Calculated results with some random noise added

crystal; symmetry; system; functional; remark; result
diamond cubic Si; Fd-3m; Al–Cr complex (Al_Si–Cr_i); approximate HSE06 hybrid DFT; -; association energy (> 0 is attractive) for Al_Si′ + Cr_i^• + h⁺ → (Al_Si–Cr_i)^• 0.39 eV
HfO2; Pca21; Al on Hf's site next to Sr on Hf's site; approximate HSE06 hybrid DFT; the host may rearrange around Al_Hf–Sr_Hf(-1); (−1/−3) CTL above the VBM 1.73 eV